A fitted model's guesses for real and hypothetical materials (not calculations):

ML-DFT-r2SCAN run on Cr1 Ir5 Ru2 (space group Fmm2) finished: product of resistivity and electron mean free path along the least favourable axis = 9.8 ×10⁻¹⁶ Ω m²
ML-DFT-r2SCAN run on As2 Ir3 Mn3 (space group P-6m2) finished: product of resistivity and electron mean free path along the least favourable axis = 30.8 ×10⁻¹⁶ Ω m²
ML-DFT-r2SCAN run on HfZr2Se4 (space group C2/m) finished: product of resistivity and electron mean free path along the least favourable axis = 59 ×10⁻¹⁶ Ω m²
ML-DFT-r2SCAN run on In5 Ni1 Pd1 Sr1 (space group Imm2) finished: product of resistivity and electron mean free path along the least favourable axis = 23.8 ×10⁻¹⁶ Ω m²
ML-DFT-r2SCAN run on Ti2 V11 (space group R-3m) finished: product of resistivity and electron mean free path along the least favourable axis = 23.0 ×10⁻¹⁶ Ω m²
ML-r2SCAN+rVV10 run on Ge1 Ru2 Sb1 Sn3 Te9 (space group P4/mmm) finished: product of resistivity and electron mean free path along the least favourable axis = 56 ×10⁻¹⁶ Ω m²
ML-DFT-r2SCAN run on Co2 Fe3 Rh2 (space group R-3m) finished: product of resistivity and electron mean free path along the least favourable axis = 13.0 ×10⁻¹⁶ Ω m²
ML-DFT-r2SCAN run on Cu1 N1 Sb1 Sc2 (space group P4/mmm) finished: product of resistivity and electron mean free path along the least favourable axis = 23.2 ×10⁻¹⁶ Ω m²
ML-r2SCAN+rVV10 run on Y4Ni3Pd (space group Pm) finished: product of resistivity and electron mean free path along the least favourable axis = 25.0 ×10⁻¹⁶ Ω m²
ML-DFT-r2SCAN run on C1 Hf2 In1 (space group P-1) finished: product of resistivity and electron mean free path along the least favourable axis = 66 ×10⁻¹⁶ Ω m²
ML-DFT-r2SCAN run on Au2 La7 Pd2 (space group Imm2) finished: product of resistivity and electron mean free path along the least favourable axis = 40.7 ×10⁻¹⁶ Ω m²
ML-r2SCAN+rVV10 run on Ba4 Ga1 Ni1 (space group P4/mmm) finished: product of resistivity and electron mean free path along the least favourable axis = 90 ×10⁻¹⁶ Ω m²
ML-DFT-r2SCAN run on In1 Mg2 Zn1 (space group Cmcm) finished: product of resistivity and electron mean free path along the least favourable axis = 14.9 ×10⁻¹⁶ Ω m²
ML-DFT-r2SCAN run on Hf7 N5 P1 (space group P63/mmc) finished: product of resistivity and electron mean free path along the least favourable axis = 25.7 ×10⁻¹⁶ Ω m²
ML-DFT-r2SCAN run on Au3 Pt1 Zn3 (space group R-3) finished: product of resistivity and electron mean free path along the least favourable axis = 14.3 ×10⁻¹⁶ Ω m²
ML-DFT-r2SCAN run on Ag1 Au4 Sb1 (space group Cmmm) finished: product of resistivity and electron mean free path along the least favourable axis = 13.4 ×10⁻¹⁶ Ω m²
ML-DFT-r2SCAN run on YPdCuSi (space group P4/nmm) finished: product of resistivity and electron mean free path along the least favourable axis = 20.1 ×10⁻¹⁶ Ω m²
ML-DFT-r2SCAN run on Ca2 Nb2 Ni2 P3 (space group R3m) finished: product of resistivity and electron mean free path along the least favourable axis = 104 ×10⁻¹⁶ Ω m²
ML-r2SCAN+rVV10 run on In1 Se4 Sn5 (space group I4/m) finished: product of resistivity and electron mean free path along the least favourable axis = 34.7 ×10⁻¹⁶ Ω m²
ML-DFT-r2SCAN run on Al15 La2 Ti2 (space group R-3m) finished: product of resistivity and electron mean free path along the least favourable axis = 29.8 ×10⁻¹⁶ Ω m²
ML-DFT-r2SCAN run on S4 Sc3 Se4 V3 (space group P222) finished: product of resistivity and electron mean free path along the least favourable axis = 393 ×10⁻¹⁶ Ω m²
ML-DFT-r2SCAN run on Pd2CuH2 (space group I4/mmm) finished: product of resistivity and electron mean free path along the least favourable axis = 14.8 ×10⁻¹⁶ Ω m²
ML-DFT-r2SCAN run on La2 Ni1 Rh3 Ta4 (space group P-4m2) finished: product of resistivity and electron mean free path along the least favourable axis = 33.1 ×10⁻¹⁶ Ω m²
ML-DFT-r2SCAN run on N5 O12 Sc9 V6 (space group I4/mcm) finished: product of resistivity and electron mean free path along the least favourable axis = 230 ×10⁻¹⁶ Ω m²